ML estimates for known or invented materials (not simulated directly)

Crystal, Symmetry, System, Theory, Remark, Result
Gd17CrSn6O36, P1, -, ML-HSE06, -, predicted electronic band gap 2.80 eV
Na2Y2Pt2N6O23, P21/m, 300 K, ML-r2SCAN, -, monoisotopic lattice thermal conductivity 1.12 W m⁻¹ K⁻¹
Ba7SrV8S8F8, P2/c, O on F's site, ML-HSE06, further charges may be stable, (−1/0) defect level above the top of the valence band 0.25 eV
amorphous Ti83Mg17 oxide, -, -, ML-r2SCAN+rVV10, a learned potential made the glass, density 3.83 g cm⁻³
cubic LiCl(100)/cubic RbBr(100) heterointerface, -, -, ML-r2SCAN+rVV10 with HSE06 band edges, -, valence band offset ΔEv (positive if lower in RbBr) -0.91 eV
Ni4GeMg3, P21/m, -, ML-PBEsol, -, electrical resistivity at 300 K 11.7 μΩ cm
C15H15BrN4, P21, -, ML-HSE06, -, electronic contribution to the dielectric constant 2.92
SrPdS2, Pmm2, -, ML-r2SCAN+rVV10, -, electron effective mass m* 0.48 m0
melt-quenched amorphous Si0.53Ta0.3Y0.17O2.065, -, -, ML-r2SCAN, a learned potential made the glass, predicted Eg including tail states 4.02 eV
melt-quenched amorphous Ta0.71Zr0.21Nb0.08O2.395, -, -, ML-r2SCAN+rVV10, a learned potential made the glass, modulus of elasticity 97 GPa
Zn(ScF4)F, C2/c, -, ML-r2SCAN, -, bulk modulus B 96 GPa
Zn3In2Se6, R3, "Pt substituting for In, growth conditions most conducive to defect formation", ML-r2SCAN+rVV10 with HSE06 band edges, further charges may be stable, formation energy with the Fermi level at midgap 2.14 eV